Approximate values from a learned model for real and hypothetical materials (not first-principles results):

Calculations on amorphous H53Al38Si9 oxide with ML-r2SCAN with HSE06's shift (remark: a learned potential made the glass; this method failed a lab check) yield a predicted Tauc gap of 6.22 eV.

With ML-r2SCAN with HSE06 band edges, we obtain for a sulfur-on-cadmium antisite in ordered CdSe0.5S0.5 (No. 160) (under the most favorable growth conditions for the defect) (remark: further charges may be stable) a formation energy with Fermi level in mid gap of 2.14 eV.

Calculations on BaScCuSe2Te (Cmcm) with ML-DFT-r2SCAN yield a formation energy of -1.60 eV per atom.

Calculations on the (11-23) surface of ScGaO3 (R-3) with ML-DFT-r2SCAN yield a surface energy of 1.41 J/m².

Calculations on Fe(110) [Im-3m]/MgMoN2(10-12) [P6_3/mmc] with ML-r2SCAN+rVV10 with HSE06 band edges (remark: this method failed a lab check) yield an electron barrier of 1.12 eV.

With ML-DFT-r2SCAN, we obtain for MgRh2Si2(001) (No. 139) a work function of 3.38 eV.

Calculations on Zr12ScIr2Rh3 (No. 12) with ML-DFT-r2SCAN yield a formation energy of -0.54 eV per atom.

Calculations on the (10-14) surface of CaAs2I2 (R-3m) with ML-r2SCAN+rVV10 yield a surface energy of 0.34 J/m².

With ML-DFT-r2SCAN, we obtain for CaCoC2(015) (No. 38) an adsorption energy of H by r2SCAN of -0.96 eV.

With ML-HSE06 + spin-orbit coupling, we obtain for ZnSe0.125Te0.875/InAs on Hg0.375Mg0.625S(110) (remark: this method failed a lab check) an electron barrier from the first layer into the second of -1.27 eV.

Calculations on the Au–Y exchange defect in AuCoY4 (No. 140) (charge: 0) with ML-DFT-r2SCAN yield an energy to exchange two nearby atoms of 1.96 eV.

Calculations on In0.1875Ga0.8125As0.6875Sb0.3125/MgSe0.875Te0.125 on InP(001) with ML-HSE06 + spin-orbit coupling (remark: this method failed a lab check) yield an electron barrier from the first layer into the second of 0.76 eV.